These calculated values have been blurred a little, so none is exact

Calculations on substitutional B on the Al site complexed with substitutional Mg on the Al site (B_Al–Mg_Al) in AlN with approximate HSE06 yield a transition level above valence band (+1/0) of 0.32 eV. With approximate HSE06, we obtain for substitutional Nb on the Hf site complexed with substitutional Si on the Hf site (Nb_Hf–Si_Hf) in monoclinic HfO2 a transition level above valence band (-2/-3) of 5.45 eV. Calculations on C on B's site next to Si on B's site in BN (F-43m) with approximate HSE06 yield a binding energy (positive if they attract) (C_B(+1) + Si_B(+1) → C_B–Si_B(+2)) of -0.96 eV. Calculations on substitutional In on the Ga site complexed with substitutional S on the N site (In_Ga–S_N) in GaN with approximate HSE06 yield a binding energy (positive if they attract) (In_Ga(0) + S_N(+1) → In_Ga–S_N(+1)) of -0.2 eV. With approximate HSE06, we obtain for substitutional Ga on the Al site complexed with the O vacancy (Ga_Al–V_O) in alpha-Al2O3 a binding energy (positive if they attract) (Fermi level at the valence band's top) of 0.15 eV. Calculations on substitutional F on the C site complexed with the Si vacancy (F_C–V_Si) in 4H-SiC (P63mc, No. 186) with approximate HSE06 (remark: v_Si can rearrange into a lower defect) yield a binding energy (positive if they attract) (F_C(+1) + v_Si(-3) → F_C–v_Si(-2)) of 4.29 eV. With approximate HSE06, we obtain for substitutional Al on the Zr site complexed with interstitial H (Al_Zr–H_i) in monoclinic ZrO2 a binding energy (positive if they attract) (between neutral defects) of 4.23 eV. With approximate HSE06, we obtain for substitutional O on the P site complexed with antisite P on the In sublattice (O_P–P_In) in InP a binding energy (positive if they attract) (O_P(+1) + P_In(0) → O_P–P_In(+1)) of 1.83 eV.